Surrogate-model predictions

Formula; Symmetry; Case; Method; Remark; Result
polar orthorhombic HfO2; Pca21; Mg_Hf–Na_Hf center; surrogate HSE06 hybrid DFT; shallow levels aren't counted; acceptor level (0/−) below Ec 5.08 eV
alpha-Al2O3; -; Li_Al–Si_Al center; estimated HSE06 hybrid DFT; shallow levels aren't counted; acceptor level (0/−) below Ec 6.99 eV
wurtzite AlN; P63mc; Ga on Al's site next to interstitial Li; ML-estimated HSE06 hybrid DFT; shallow levels aren't counted; transition level (+/−) below Ec 0.33 eV